Estimates for ideal, clean interfaces

Formula, Theory, Remark, Result
cubic TbHg (100)/cubic ScSe (100), surrogate r2SCAN+rVV10, -, work of interfacial separation 1.6 J m-2
Cmcm NiB(010) on R-3m Bi(01-12), surrogate r2SCAN+rVV10, -, work of interfacial separation 1.4 J m-2
Pm-3m PrHg(111) on P63/mmc WS2(0001), surrogate r2SCAN+rVV10, this method failed a lab check: work of separation, work of interfacial separation 1.2 J m-2
cubic Pt (111)/cubic TbZn (100), surrogate r2SCAN+rVV10, -, work of interfacial separation 5.1 J m-2
tetragonal FePt (101)/rhombohedral RbHoSe2 (10-14), surrogate r2SCAN+rVV10, this method failed a lab check: work of separation, work of interfacial separation 1.3 J m-2
orthorhombic TiSi (001)/hexagonal Zr (0001), surrogate r2SCAN+rVV10, -, work of interfacial separation 3.4 J m-2
P63/mmc Sr(10-10) on Fm-3m ThN(111), surrogate r2SCAN+rVV10, -, work of interfacial separation 1.5 J m-2
cubic HoAs (100)/cubic Cu (110), surrogate r2SCAN+rVV10, -, work of interfacial separation 1.9 J m-2
cubic MgAu (111)/hexagonal MoSe2 (0001), surrogate r2SCAN+rVV10, this method failed a lab check: work of separation, work of interfacial separation 0.7 J m-2
hexagonal V2AlC (0001)/orthorhombic ZrGe2 (001), surrogate r2SCAN+rVV10, -, work of interfacial separation 4 J m-2
cubic NiAl (110)/cubic CuI (100), surrogate r2SCAN+rVV10, this method failed a lab check: work of separation, work of interfacial separation 0.8 J m-2
Bi(0001) on Mo-ended Mo2B(001) (CuAl2 structure), surrogate r2SCAN+rVV10, "this method has passed no lab check, and failed one on pairs that react", work of separation (WoS) 2.4 J m-2
hexagonal Hf5Si3 (10-10)/rhombohedral RbPrSe2 (10-14), surrogate r2SCAN+rVV10, this method failed a lab check: work of separation, work of interfacial separation 1.4 J m-2
hexagonal TiSe (10-10)/orthorhombic CdUO4 (010), surrogate r2SCAN+rVV10, this method failed a lab check: work of separation, work of interfacial separation 1.5 J m-2
P4/mmm CoPt(001) on Cm ScAl3N4(010) [wurtzite (11-20)], surrogate r2SCAN+rVV10, this method failed a lab check: work of separation, work of interfacial separation 2.3 J m-2
tetragonal Mo5Ge3 (101)/cubic Pd3Sn (111), surrogate r2SCAN+rVV10, -, work of interfacial separation 3.1 J m-2